{"compound": "CsKAgP", "space_group": "P2₁/m, #11", "system": "Ti dopant on a P site (TiP), in the growth that favours it most", "method": "ML-r²SCAN+rVV10 with HSE06 band edges", "remark": "further charges may be stable", "formation energy with Fermi level in mid gap [eV]": 3.04}
{"compound": "KBaYSi₂O₇", "space_group": "P2₁/c, #14", "system": "Zr dopant on an Y site (ZrY), in the growth that favours it most", "method": "ML-r²SCAN with HSE06 band edges", "remark": "further charges may be stable", "formation energy with Fermi level in mid gap [eV]": -0.92}
{"compound": "Ba₈Al₁₀O₅(BO₃)₁₂", "space_group": "P1̄, #2", "system": "K dopant on a Ba site (KBa), in the growth that favours it most", "method": "ML-r²SCAN with HSE06 band edges", "remark": "further charges may be stable", "formation energy with Fermi level in mid gap [eV]": -0.18}
{"compound": "Cd₃BeSe₄", "space_group": "P4̄3m, #215", "system": "P dopant on a Se site (PSe)", "method": "an ML model of the study of a defect (r²SCAN+rVV10, against HSE06's band edges, with one trapped carrier's self-interaction removed)", "remark": "further charges may be stable", "defect's formation energy in mid-gap, under the growth that favours it [eV]": 0.91}
{"compound": "SrMoN₃", "space_group": "P1, #1", "system": "H interstitial defect (Hᵢ), in the growth that favours it most", "method": "ML-r²SCAN with HSE06 band edges", "remark": "further charges may be stable", "formation energy with Fermi level in mid gap [eV]": 0.29}
{"compound": "wurtz-stannite AgCd₂GaS₄", "system": "Mn dopant on a Cd site (MnCd), in the growth that favours it most", "method": "ML-r²SCAN with HSE06 band edges", "remark": "further charges may be stable", "formation energy with Fermi level in mid gap [eV]": -0.10}
{"compound": "ordered ZnTe₀.₅S₀.₅", "space_group": "Cm, #8", "system": "N dopant on a Te site (NTe), in the growth that favours it most", "method": "ML-r²SCAN with HSE06 band edges", "remark": "further charges may be stable", "formation energy with Fermi level in mid gap [eV]": 1.53}
{"compound": "lithium indium telluride", "space_group": "I4̄2d, #122", "system": "vacancy on the In sublattice (VIn), in the growth that favours it most", "method": "ML-r²SCAN+rVV10 with HSE06 band edges", "remark": "further charges may be stable", "formation energy with Fermi level in mid gap [eV]": 1.95}
{"compound": "ordered BaS₀.₂₅Se₀.₇₅", "space_group": "Pmm2, #25", "system": "P dopant on a S site (PS)", "method": "an ML model of the study of a defect (r²SCAN+rVV10, against HSE06's band edges, with one trapped carrier's self-interaction removed)", "remark": "further charges may be stable", "defect's formation energy in mid-gap, under the growth that favours it [eV]": 0.79}
{"compound": "nickel fluoride", "space_group": "Pbcn, #60", "system": "vacancy on the F sublattice (VF), in the growth that favours it most", "method": "ML-r²SCAN with HSE06 band edges", "remark": "further charges may be stable", "formation energy with Fermi level in mid gap [eV]": 1.42}
{"compound": "HgO", "space_group": "F-43m", "system": "O on Hg's site, in the growth that favours it most", "method": "ML-r²SCAN+rVV10 with HSE06 band edges", "remark": "further charges may be stable", "formation energy with Fermi level in mid gap [eV]": 1.82}
{"compound": "NaScP2S6", "space_group": "Fdd2", "system": "interstitial S, in the growth that favours it most", "method": "ML-r²SCAN with HSE06 band edges", "remark": "further charges may be stable", "formation energy with Fermi level in mid gap [eV]": 0.81}
{"compound": "InCoPtO5", "space_group": "P1", "system": "Pt on In's site, in the growth that favours it most", "method": "ML-r²SCAN with HSE06 band edges", "remark": "further charges may be stable", "formation energy with Fermi level in mid gap [eV]": 0.54}
{"compound": "Ga7Te10", "space_group": "R32", "system": "Ni on Ga's site", "method": "an ML model of the study of a defect (r²SCAN+rVV10, against HSE06's band edges)", "remark": "further charges may be stable", "defect's formation energy in mid-gap, under the growth that favours it [eV]": 0.75}
{"compound": "Ag₂CdSiSe₃S", "space_group": "Cm, #8", "system": "P dopant on a Si site (PSi)", "method": "an ML model of the study of a defect (r²SCAN+rVV10, against HSE06's band edges)", "remark": "further charges may be stable", "defect's formation energy in mid-gap, under the growth that favours it [eV]": 0.96}
{"compound": "ordered Zn₀.₂₅Cd₀.₇₅S", "space_group": "P3̄m1, #164", "system": "Ni interstitial defect (Niᵢ)", "method": "an ML model of the study of a defect (r²SCAN+rVV10, against HSE06's band edges)", "remark": "further charges may be stable", "defect's formation energy in mid-gap, under the growth that favours it [eV]": 1.17}